{"compound": "monoclinic RbLiCu2S2", "space_group": "C2/m, no. 12", "method": "ML-r2SCAN+rVV10 shifted to the HSE06 gap", "direct optical absorption onset E_onset at 1 μm⁻¹ [eV]": 2.98}
{"compound": "Co(10-10) [P63/mmc]/Sb2AsS2(20-1) [C2/m] contact", "method": "ML-r2SCAN+rVV10 with HSE06 band edges", "remark": "this method failed a lab check", "ΦBp [eV]": 0.24}